Surrogate-model predictions

4H-SiC, complex of a Mg atom occupying a C site and an extra, interstitial O atom | surrogate HSE06 (remark: shallow levels aren't counted) | position of the +1/0 level above the VBM 1.12 eV
ZrO2 (space group P42/nmc), Re_Zr with a neighbouring V_Zr [-3], tetragonal | surrogate r2SCAN | migration enthalpy 3.46 eV